Predictions of a model fitted to DFT

Ca<sub>5</sub>Ce<sub>15</sub>Ta<sub>15</sub>Ti<sub>5</sub>Sb<sub>6</sub>As<sub>18</sub> (Amm2, no. 38); ML-DFT (r2SCAN); binding energy per atom relative to free atoms (SOC included): 5.2 eV/atom
Rb6Ge2PbI6Cl6 (P42/mmc); ML-r²SCAN+rVV10; binding energy per atom relative to free atoms (SOC included): 2.9 eV/atom
Sr2LaAlN4 (Pmn21); ML-DFT (r2SCAN); binding energy per atom relative to free atoms (SOC included): 4.8 eV/atom
C6H24Cl6N3Sb (P-1); ML-r²SCAN+rVV10; binding energy per atom relative to free atoms (SOC included): 3.6 eV/atom